## monoclinic V3Ti3C5 in #8
ML-DFT-r2SCAN results
phonon-limited resistivity at 300 K: 38 μΩ cm

## AlPSb (43.75% Sb)/Hg0.0625Mg0.9375S0.8125Se0.1875 on a (001) GaAs substrate
ML-HSE06 with spin–orbit coupling results
remark: this method failed a lab check
electron barrier from the first layer into the second: 0.0 eV

## monoclinic Ga2CdSe2S2 in #9
ML-r2SCAN+rVV10 results
hole mass: 0.9 m_e

## CeHfBr2 in R-3m
ML-DFT-HSE06 results
estimated band gap: 0.0 eV

## tetragonal Zn2Tc3W7Hf4 in #123
ML-DFT-r2SCAN results
bulk modulus: 219 GPa

## amorphous SnZnAlInOx (Sn:Zn:Al:In = 37:27:22:14)
ML-r2SCAN+rVV10 results
remark: a learned potential made the glass
formation energy: -2.0 eV/atom

## In0.5625Ga0.4375As/Al0.0625Ga0.9375P on InAs(110)
ML-HSE06 with spin–orbit coupling results
remark: this method failed a lab check
electron barrier from the first layer into the second: 0.3 eV

## orthorhombic SnZr3SrC4 in #69, (131)-oriented surface
ML-r2SCAN+rVV10 results
work function: 3.2 eV